{"compound": "Cu-Sn-Bi-Os compound Cu2Sn10Bi8Os", "space_group": "No. 123", "method": "ML-DFT-r2SCAN", "elastic modulus c33 [GPa]": 95}
{"compound": "barium tin germanide Ba6Sn2Ge", "space_group": "No. 164", "method": "ML-DFT-r2SCAN", "elastic modulus c33 [GPa]": 39}
{"compound": "Nb-Sc-Zn compound Nb4Sc5Zn", "space_group": "No. 123", "method": "ML-DFT-r2SCAN", "elastic modulus c33 [GPa]": 123}
{"compound": "barium platinum titanium oxide Ba3Pt2TiO9", "space_group": "No. 164", "method": "ML-DFT-r2SCAN", "elastic modulus c33 [GPa]": 296}
{"compound": "Cu2 S1 Te2 Zr1", "space_group": "No. 12", "method": "ML-DFT-r2SCAN", "elastic modulus c33 [GPa]": 77}
{"compound": "C7H5Si2Cl", "space_group": "No. 4", "method": "ML-r²SCAN+rVV10", "elastic modulus c33 [GPa]": 31}
{"compound": "Na2Bi4Br4O9", "space_group": "C2/m", "method": "ML-DFT-r2SCAN", "elastic modulus c33 [GPa]": 53}
{"compound": "La-Ta-Ir compound LaTa2Ir3", "space_group": "No. 123", "method": "ML-DFT-r2SCAN", "elastic modulus c33 [GPa]": 282}
{"compound": "I1 N1 Zn2", "space_group": "No. 15", "method": "ML-r²SCAN+rVV10", "elastic modulus c33 [GPa]": 98}
{"compound": "ruthenium platinum phosphide Ru3PtP8", "space_group": "No. 10", "method": "ML-DFT-r2SCAN", "elastic modulus c33 [GPa]": 442}
{"compound": "lanthanum iridium tantalum oxide LaIrTaO6", "space_group": "No. 149", "method": "ML-PBEsol+U", "elastic modulus c33 [GPa]": 170}
{"compound": "hafnium ruthenium selenide Hf6RuSe2", "space_group": "No. 189", "method": "ML-DFT-r2SCAN", "elastic modulus c33 [GPa]": 217}
{"compound": "La4 N2 Se2 Te1", "space_group": "No. 12", "method": "ML-r²SCAN+rVV10", "elastic modulus c33 [GPa]": 79}
{"compound": "Li1 S1 Se2 Sr1 Y1", "space_group": "No. 65", "method": "ML-DFT-r2SCAN", "elastic modulus c33 [GPa]": 94}
{"compound": "O10 Sb2 Se1 Te2", "space_group": "No. 15", "method": "ML-DFT-r2SCAN", "elastic modulus c33 [GPa]": 92}
{"compound": "Mn-Cu-Au compound MnCuAu2", "space_group": "No. 59", "method": "ML-DFT-r2SCAN", "elastic modulus c33 [GPa]": 195}